Estimated by a model fitted to DFT

Q: What does estimated r2SCAN+rVV10 give for Hf2Te (100) (C2/m)/K3As (0001) (P6_3/mmc) (remark: this method failed a lab check: work of separation)?
A: The ideal work of separation is 0.96 J/m².

Task: estimate the estimated r2SCAN+rVV10 result for Im-3m W(100) on Fm-3m BaS(100) (remark: this method failed a lab check: work of separation).
Answer: ideal work of separation 1.43 J/m²

Q: What does estimated r2SCAN+rVV10 give for Ti5Te4 (110) (I4/m)/ScPt3 (100) (Pm-3m)?
A: The ideal work of separation is 2.33 J/m².

Task: estimate the estimated r2SCAN+rVV10 result for TaNi3 (010) (Pmmn)/TiAl (101) (P4/mmm).
Answer: ideal work of separation 4.6 J/m²

Task: estimate the estimated r2SCAN+rVV10 result for P-3m1 Ta2C(01-11) on P63/mmc Cr2AlC(0001).
Answer: ideal work of separation 4.83 J/m²

Q: What does estimated r2SCAN+rVV10 give for P6/mmm MgB2(0001) on C2/m TaSb2(001)?
A: The ideal work of separation is 4.41 J/m².

Task: estimate the estimated r2SCAN+rVV10 result for Ni2Ge (001) (Pnma)/Zr3O (10-11) (R-3c).
Answer: ideal work of separation 4.32 J/m²

Q: What does estimated r2SCAN+rVV10 give for La(001) on W2B(101) (CuAl2 structure) (remark: this method has passed no lab check, and failed one on pairs that react)?
A: The ideal work of separation is 3.4 J/m².

Task: estimate the estimated r2SCAN+rVV10 result for TbMg (111) (Pm-3m)/FePt (101) (P4/mmm).
Answer: ideal work of separation 3.15 J/m²

Task: estimate the estimated r2SCAN+rVV10 result for Hf2Ge (211) (I4/mcm)/NiB (010) (Cmcm).
Answer: ideal work of separation 3.39 J/m²

Q: What does estimated r2SCAN+rVV10 give for FeP2 (010) (Pnnm)/Cu2CdSiS4 (010) (Pmn2_1)?
A: The ideal work of separation is 0.76 J/m².

Q: What does estimated r2SCAN+rVV10 give for La2O3 (01-11) (P-3m1)/GaAs (111)A (F-43m)?
A: The ideal work of separation is 1.06 J/m².

Task: estimate the estimated r2SCAN+rVV10 result for Rh (111) (Fm-3m)/BaZnOS (010) (Cmcm) (remark: this method failed a lab check: work of separation).
Answer: ideal work of separation 1.59 J/m²

Task: estimate the estimated r2SCAN+rVV10 result for Pnma ScAlO3(100) on R-3 BaSnF6(10-10).
Answer: ideal work of separation 0.85 J/m²

Task: estimate the estimated r2SCAN+rVV10 result for MgPd (111) (Pm-3m)/Ti3AlC (111) (Pm-3m).
Answer: ideal work of separation 3.31 J/m²

Q: What does estimated r2SCAN+rVV10 give for La2O2S (0001) (P-3m1)/K2PdCl6 (111) (Fm-3m)?
A: The ideal work of separation is 0.67 J/m².

Q: What does estimated r2SCAN+rVV10 give for HfRu (110) (Pm-3m)/WSi2 (110) (I4/mmm)?
A: The ideal work of separation is 4.36 J/m².

Q: What does estimated r2SCAN+rVV10 give for BN (111)B (F-43m)/BaAgP (0001) (P6_3/mmc)?
A: The ideal work of separation is 1.38 J/m².

Q: What does estimated r2SCAN+rVV10 give for Nb2GaC (0001) (P6_3/mmc)/Ge4As2Te7 (0001) (R-3m) (remark: this method failed a lab check: work of separation)?
A: The ideal work of separation is 2.3 J/m².

Q: What does estimated r2SCAN+rVV10 give for Fm-3m CdO(100) on R-3m AgScO2(01-12)?
A: The ideal work of separation is 1.47 J/m².

Q: What does estimated r2SCAN+rVV10 give for P-6m2 TaN(11-20) on Fm-3m DyH2(111)?
A: The ideal work of separation is 2.54 J/m².

Task: estimate the estimated r2SCAN+rVV10 result for PtCoO2 (01-12) (R-3m)/ZnO (0001)A (P6_3mc) (remark: this method failed a lab check: work of separation).
Answer: ideal work of separation 1.64 J/m²

Task: estimate the estimated r2SCAN+rVV10 result for a film of Ca (001) on Ti-terminated Ti3AlC2 (0001) (remark: this method has passed no lab check, and failed one on pairs that react).
Answer: ideal work of separation 1.98 J/m²

Q: What does estimated r2SCAN+rVV10 give for P63/mmc Hf2S(0001) on I-42m Cu2CdGeTe4(001) (remark: this method failed a lab check: work of separation)?
A: The ideal work of separation is 2.65 J/m².